Surrogate-model predictions for possibly hypothetical materials.

Ag7Se2BrF4 [Fm-3] by ML-r2SCAN => formation energy per atom -0.7 eV per atom
ScLa6Se8 [Fm-3m] by ML-r²SCAN+rVV10 => K0 68 GPa
I-42d CuBSe2(101) on I4/mcm SrS2(100) by ML-r²SCAN+rVV10 with HSE06 band edges => valence band step from SrS2 to CuBSe2 0.1 eV
amorphous Ti68La21W11 oxide by ML-r²SCAN with HSE06's shift (remark: a learned potential made the glass; this method failed a lab check) => predicted E_Tauc 4.1 eV
Mg14BaZnO16 [P4/mmm], neutral Mg vacancy, Mg-rich by ML-r2SCAN => energy of formation 6.3 eV
AgLi6SbO6 [R-3m] by ML-r2SCAN => formation energy per atom -1.9 eV per atom
ScAl2N3 [Pmn2_1], silver interstitial by ML-DD-RSH-CAM (remark: further charges may be stable) => (0/1+) defect level above the top of the valence band 3.8 eV
Ag3Ir8PdRu4 [P6_3] by ML-r2SCAN => free-carrier plasma frequency 4.6 eV
cubic AgBr (110)/rhombohedral KErS2 (10-14) heterojunction by ML-r²SCAN+rVV10 with HSE06 band edges (remark: 4f levels left out) => valence band step from KErS2 to AgBr 0.1 eV
Cs2RbMnF6 [P1], 300 K by ML-r²SCAN+U => isotope-pure lattice thermal conductivity (LTC) 0.7 W/m-K
InGa2CrSe6 [C2/c] by ML-r2SCAN (remark: without LO-TO splitting) => highest Γ-point phonon frequency 280 cm-1
Cs3Y(N3)6 [P-1], (001) surface, from the bulk band edges by ML-r2SCAN => ionization potential 5.3 eV